ML estimates for known or invented materials.

At the ML-r2SCAN+rVV10 level, TaRu2AlSn2 in I-42d shows a net magnetization of 0.00 Bohr magnetons per atom.
According to ML-r2SCAN with HSE06 band edges, ScPd₃ on a SiGe(110) substrate (remark: this method failed a lab check) has a p-type Schottky barrier height of 0.4 eV.
At the ML-DFT (r2SCAN) level, AlZn₃Cu₅Ir₇ in #174 shows a J_s of 0.03 T.
At the ML-DFT (r2SCAN) level, Sc₅Ag₄In in #147 shows an imaginary part of the dielectric constant due to interband transitions at 1.5 eV of 13.
According to ML-DFT (r2SCAN), CaScB₃O₇ in #67 (at 300 kelvin) has a median lifetime of heat-carrying phonons of 3.5 ps.
According to ML-hybrid DFT (HSE06), Cu₂CrSiS₄ in #121 has an estimated minimum direct band gap with spin-orbit coupling of 1.8 eV.
According to ML-DFT (r2SCAN), NaSrIrH6 in F-43m (at 300 K) has a lattice thermal conductivity (k_L) of 7 W/m-K.
At the ML-DFT (r2SCAN) level, the (111) surface of BaCaPd4 in F-43m shows a scalar surface stress ½ Tr f (positive if tensile) of 2.2 N/m.
At the ML-DFT (r2SCAN) level, DyGaSiPt in #63 shows a reflectance at a wavelength of 450 nm of 46 %.
At the ML-r2SCAN with HSE06 band edges level, Li on Hg's site in Hg2CdZnS4 in I-42m (in the growth that favours it most) (remark: further charges may be stable) shows an E_form at the VBM (q = -1) of 1.0 eV.
According to ML-r2SCAN+rVV10, SrAgEuTe₃ in #11 has an RMS Fermi velocity of 1.5 ×10⁵ m/s.
At the ML-DFT (r2SCAN) level, Sc₂La₆CoRu in #225 shows a real permittivity ε′ at 633 nm of -3.
According to ML-r2SCAN+rVV10, Na₂PuSbS₄ in #10 has a spacing of the two lowest conduction bands in the spin channel of the CBM of 0.0 eV.
At the ML-DFT (r2SCAN) level, Y₄GeAs₂Se in #10 shows a min. plasma freq. of 1.9 eV.
At the ML-r2SCAN+rVV10 level, SrMgRu in #12 shows a lightness in the CIE L*a*b* color space of 77.
According to ML-DFT (r2SCAN), LaAg₄Bi₂ in #166 has an imaginary part of the dielectric constant due to interband transitions at 1.5 eV of 23.